{"formula": "LaCoTeSe6", "sg": "No. 149", "xc": "ML-r2SCAN+U", "highest long-wavelength LO phonon frequency ω_LO [1/cm]": 273}
{"formula": "Sc6WO12", "sg": "No. 148", "xc": "ML-DFT-r2SCAN", "highest long-wavelength LO phonon frequency ω_LO [1/cm]": 830}
{"formula": "HgMg4Te5", "sg": "No. 160", "xc": "ML-r2SCAN+rVV10", "highest long-wavelength LO phonon frequency ω_LO [1/cm]": 295}
{"formula": "GdSBr", "sg": "No. 59", "xc": "ML-r2SCAN+rVV10", "highest long-wavelength LO phonon frequency ω_LO [1/cm]": 330}
{"formula": "Mg2Al2C2S", "sg": "R-3m", "xc": "ML-r2SCAN+rVV10", "highest long-wavelength LO phonon frequency ω_LO [1/cm]": 791}
{"formula": "Mg3(BSe3)2", "sg": "No. 121", "xc": "ML-DFT-r2SCAN", "highest long-wavelength LO phonon frequency ω_LO [1/cm]": 639}
{"formula": "HgBiAlSe4", "sg": "No. 82", "xc": "ML-r2SCAN+rVV10", "highest long-wavelength LO phonon frequency ω_LO [1/cm]": 381}
{"formula": "SrZr(BO3)2", "sg": "R-3c", "xc": "ML-DFT-r2SCAN", "highest long-wavelength LO phonon frequency ω_LO [1/cm]": 1391}